Estimates, from a fitted model

# ML-estimated mean atomic volume [Å³]; ML-estimated Debye temperature [K]; ML-estimated incompressibility [GPa]; ML-estimated elastic modulus E [GPa]; ML-estimated fusion temperature [K]
TiBr0.3Cl0.7O: 17.69 280 31.4 61 1373
RbGa2LiS4: 23.2 280 37.6 47.7 1189
Ga5Pd3: 15.89 300 124 120 1041
C2GaSZr4: 15.96 500 158 243 2502
YTlAg2 (Fm-3m, No. 225): 21.1 180 76 64 1248
ScH5Nd4O8: 11.59 390 101 121 1544
HgC2P2: 21.9 170 20.1 29.0 550
K0.6Cs0.4ZnB3H12 (R3): 11.90 260 11.4 15.3 469
Fe0.5Pt1.5NiSe4: 18.54 240 76 82 1116
ZrNiGe2: 15.93 400 137 189 1550
BK4C6SeI3Si2: 24.6 200 20.3 26.2 1036
NaDySiO4: 12.87 470 102 127 1832
MnMoSCl2O7: 16.89 250 20.6 31.7 642
KBiSeO: 24.3 190 39.4 49.3 1043
H2O3Si (P2_1/c, No. 14): 10.33 440 22.8 44.8 531
SrGa (Cmcm): 31.2 240 32.1 47.4 1102